Machine-learning estimates for materials that may not exist (not simulated directly).

## BaMgSbCl (space group R-3m)
ML-HSE06 results
predicted energy gap: 1.95 eV

## Ag3CuS2 (space group I41/amd)
ML-HSE06 results
predicted energy gap: 1.30 eV

## Li2MoO4 (lithium molybdate) (space group Fddd, orthorhombic)
ML-HSE06 results
predicted energy gap: 5.62 eV

## Mg4BiAs2 (space group I-42d, tetragonal)
ML-HSE06 results
predicted energy gap: 0.00 eV

## Mg2BeSiBi2Se7 (space group P6_3/mcm, hexagonal)
ML-HSE06 results
predicted energy gap: 0.82 eV

## Na3MnF7 (space group Cm, monoclinic)
ML-HSE06 results
predicted energy gap: 4.35 eV

## Fr2SiP2 (space group Ibam, orthorhombic)
ML-GW (G0W0@HSE06) results
predicted energy gap: 2.38 eV

## Cs6MgCu2Se2OF6 (space group Cmcm, orthorhombic)
ML-HSE06 results
predicted energy gap: 1.36 eV

## C9H4CoN2O4 (space group P2_1/c, monoclinic)
ML-GW (G0W0@HSE06) results
predicted energy gap: 3.88 eV

## Na4ZrH12Pd (space group Fm-3m, cubic)
ML-HSE06 results
predicted energy gap: 2.21 eV

## PdMoO4 (space group C2/m, monoclinic)
ML-HSE06 results
predicted energy gap: 2.68 eV

## C7H7IO3 (space group P2_1/c, monoclinic)
ML-DD-r2SCANH with spin-orbit coupling results
predicted energy gap: 5.36 eV

## RaTe (radium telluride) (space group Fm-3m, cubic)
ML-HSE06 results
predicted energy gap: 2.50 eV

## Cs3Ga7Si6AsP3Se4 (space group Pc, monoclinic)
ML-HSE06 results
predicted energy gap: 1.44 eV

## Cd2SrO3 (space group Cmc21)
ML-GW (G0W0@r2SCAN) results
predicted energy gap: 2.28 eV

## CuCr3(PO4)6 (space group P1, triclinic)
ML-HSE06 results
predicted energy gap: 0.65 eV

## ScNb2Si2AsRu (space group P2/m, monoclinic)
ML-HSE06 results
predicted energy gap: 0.00 eV

## Rb14Sr2O9 (space group P4bm, tetragonal)
ML-HSE06 results
predicted energy gap: 2.17 eV

## Y2SbTeCl (space group R3m)
ML-HSE06 results
predicted energy gap: 0.83 eV

## Gd3ONSe2 (space group C2/m, monoclinic)
ML-HSE06 results
predicted energy gap: 2.81 eV

## AgCuIn2Te4 (space group I-4)
ML-HSE06 results
predicted energy gap: 0.95 eV

## C16H20CoN14 (space group P-1, triclinic)
ML-HSE06 results
predicted energy gap: 3.77 eV

## Na3InCuF8 (space group C2/c)
ML-HSE06 results
predicted energy gap: 4.80 eV

## Ga3Ge4Se4 (space group Pbam)
ML-HSE06 results
predicted energy gap: 1.05 eV

## FeTeI (space group Pnnm, orthorhombic)
an ML model of an optimally tuned hybrid with spin-orbit coupling results
predicted energy gap: 1.39 eV

## Ba2Co2Sn (space group Immm, orthorhombic)
ML-HSE06 results
predicted energy gap: 0.00 eV

## Sr2GaUO6 (space group P2_1/c, monoclinic)
ML-HSE06 results
predicted energy gap: 4.01 eV

## Mn5In2Ga3Ag5Se15 (space group Cm, monoclinic)
ML-HSEsol results
predicted energy gap: 1.10 eV

## YZr9H7Cl7F25 (space group P2_1/m, monoclinic)
ML-HSE06 results
predicted energy gap: 4.27 eV

## SrAl2Se4 (space group P4/nbm)
ML-HSE06 results
predicted energy gap: 3.76 eV

## Ni2MoSnO6 (space group R3)
ML-HSE06 results
predicted energy gap: 1.56 eV

## Sc2(SeO4)3 (space group P2_1/c, monoclinic)
ML-HSE06 results
predicted energy gap: 6.11 eV